# Predictions of a model fitted to DFT

Ni2Hf3O8 [C2/m] was studied in ML-r²SCAN+U and HSE06, where its total (electronic + ionic) dielectric constant equals 16.1.
Within ML-r²SCAN+rVV10, zirconium dissolved at low concentration in elemental bismuth-II is found to have a solution enthalpy referenced to the pure solute element of 0.25 eV.
tetragonal lanthanum indium iron carbide (La2InFe6C3) [I-42m] was studied in ML-r²SCAN+rVV10, where its estimated E_gap equals 0.00 eV.
Within ML-r2SCAN meta-GGA, HfZr4C4 [P41] is found to have an E_form of -0.96 eV per atom.